Neural-network predictions for possibly hypothetical materials (not calculations)

1. Te-S-P-Sb glass (33 at.% S, 11 at.% P and 2 at.% Sb, balance Te): ML-r²SCAN+rVV10 (remark: a learned potential made the glass) formation energy 0.05 eV/atom
2. zirconium magnesium hafnium oxide glass (Zr0.61Mg0.25Hf0.14O1.75): ML-r²SCAN+rVV10 (remark: a learned potential made the glass) formation energy -3.54 eV/atom
3. tin aluminum indium germanium oxide glass (Sn0.35Al0.28In0.24Ge0.13O1.74): ML-r²SCAN+rVV10 (remark: a learned potential made the glass) formation energy -2.12 eV/atom
4. tin indium tellurium zinc oxide glass (Sn0.54In0.2Te0.17Zn0.09O1.81): ML-r²SCAN+rVV10 (remark: a learned potential made the glass) formation energy -1.69 eV/atom
5. Si0.483B0.31C0.207:H glass (13 at.% H, 2.275 g/cm3): ML-r²SCAN+rVV10 (remark: a learned potential made the glass) formation energy 0.24 eV/atom
6. Si0.306B0.361N0.333:H glass (28 at.% H, 2.786 g/cm3): ML-r²SCAN+rVV10 (remark: a learned potential made the glass) formation energy -0.25 eV/atom
7. non-crystalline Fe-Cr-B (21 at.% Cr and 12 at.% B, balance Fe): ML-r2SCAN meta-GGA (remark: a learned potential made the glass) formation energy 0.19 eV/atom
8. amorphous Sb36Si22As42: ML-r²SCAN+rVV10 (remark: a learned potential made the glass) formation energy 0.08 eV/atom
9. amorphous Ca27Se33Te40: ML-r²SCAN+rVV10 (remark: a learned potential made the glass) formation energy -0.67 eV/atom
10. amorphous Si63Sr37 oxide: ML-r²SCAN+rVV10 (remark: a learned potential made the glass) formation energy -3.15 eV/atom
11. amorphous Zr66Fe21Ga13 oxide: ML-r²SCAN+rVV10 (remark: a learned potential made the glass) formation energy -3.23 eV/atom
12. hafnium yttrium zirconium oxide glass (Hf0.75Y0.17Zr0.08O1.915): ML-r²SCAN+rVV10 (remark: a learned potential made the glass) formation energy -3.76 eV/atom
13. silicon potassium magnesium oxide glass (Si0.38K0.33Mg0.29O1.215): ML-r²SCAN+rVV10 (remark: a learned potential made the glass) formation energy -2.82 eV/atom
14. amorphous W61N25Fe14: ML-r2SCAN meta-GGA (remark: a learned potential made the glass) formation energy 0.14 eV/atom
15. tellurium aluminum oxide glass (Te0.89Al0.11O1.945): ML-r²SCAN+rVV10 (remark: a learned potential made the glass) formation energy -1.27 eV/atom
16. amorphous Ge49Al41B10 oxide: ML-r²SCAN+rVV10 (remark: a learned potential made the glass) formation energy -2.33 eV/atom
17. amorphous Hf73Ge13Fe7Si7 oxide: ML-r²SCAN+rVV10 (remark: a learned potential made the glass) formation energy -3.32 eV/atom
18. silicon lanthanum boron oxide glass (Si0.5La0.28B0.22O1.75): ML-r²SCAN+rVV10 (remark: a learned potential made the glass) formation energy -3.14 eV/atom
19. BSiLaZrON glass (12.6 at.% B, 12.6 at.% Si, 10.1 at.% La, 6.7 at.% Zr, 29 at.% O and 29 at.% N): ML-r²SCAN+rVV10 (remark: a learned potential made the glass) formation energy -2.22 eV/atom
20. indium tin hafnium oxide glass (In0.64Sn0.2Hf0.16O1.68): ML-r²SCAN+rVV10 (remark: a learned potential made the glass) formation energy -2.12 eV/atom
21. amorphous P66La34 oxide: ML-r²SCAN+rVV10 (remark: a learned potential made the glass) formation energy -2.92 eV/atom
22. non-crystalline Co-Fe-P (34 at.% Fe and 23 at.% P, balance Co): ML-r2SCAN meta-GGA (remark: a learned potential made the glass) formation energy -0.16 eV/atom
23. PbBON glass (36.5 at.% Pb, 12.2 at.% B, 44.7 at.% O and 6.7 at.% N): ML-r²SCAN+rVV10 (remark: a learned potential made the glass) formation energy -1.55 eV/atom
24. amorphous 54.3ZrO2·18.5MgO·18.5SiO2·8.7Ta2O5: ML-r²SCAN+rVV10 (remark: a learned potential made the glass) formation energy -3.33 eV/atom